Estimates, from a fitted model

Each compound, then its ML-estimated Young's modulus E [gigapascals]
Ta3Ni, 277
Ta0.33Co0.0335Fe0.3015Mg0.335, 163
Ti2V3C4O, 393
Ti0.36Ta0.387Zr0.043V0.21C, 494
Ce4Dy9Ta3O27, 194
Ti0.36V0.64C, 479
Mg0.372Sc1.488B6Ru21, 286
Fe0.47Co0.53, 224
YDy6Sr3.6Ge2.4 (No. 191), 61
ordered HfSi0.5Sn0.5, 172
HfZrTaTiVO5, 236
PtMo2, 302
Hf0.45Ta0.55C0.94, 505
SrLa2, 27.0
HfNbTaOsZrC5, 413
Pt0.61Rh0.39, 270